Estimated by a model fitted to DFT

When one Sn atom in place of a host Hf atom and a single H interstitial side by side in m-HfO2 is calculated with ML-predicted HSE06 (remark: shallow levels aren't counted), the thermodynamic -1/-3 level above the valence band is 4.81 eV. We ran surrogate HSE06 on the first-neighbour pair formed by a vacant Ga site and interstitial Co in wurtzite GaN (remark: shallow levels aren't counted) and found that its ε(-1/-2) above the valence band maximum is 2.7 eV.